# Output of a DFT surrogate

ML-r²SCAN+rVV10 run on monoclinic PaOBr3(001)/rhombohedral RbErO2(0001) (remark: this method failed a lab check) finished: work of separation per unit area = 0.39 J/m²
ML-r²SCAN+rVV10 run on P213 CoSi(100) on Fm-3m NaCl(100) (remark: this method failed a lab check) finished: work of separation per unit area = 0.49 J/m²